Output of a DFT surrogate for possibly hypothetical materials

Task: estimate the ML-r²SCAN, from the Fermi surface result for magnesium beryllium silicide (MgBeSi) in P63/mmc.
Answer: mean intraband plasma frequency 3.27 eV

Q: What does ML-HSE06 give for a vacant Te site in Mg4In12Hg3Sb12Te6S in P-1 (remark: further charges may be stable)?
A: The (1-/0) defect level above the top of the valence band is 0.66 eV.

Q: What does ML-r2SCAN give for Nd6PoO12 in R-3 (remark: 4f levels left out)?
A: The predicted band-gap energy is 1.98 eV.

Task: estimate the ML-r2SCAN result for a neutral O vacancy in MgAs2O6 in P42/mnm (O-rich).
Answer: energy of formation 3.42 eV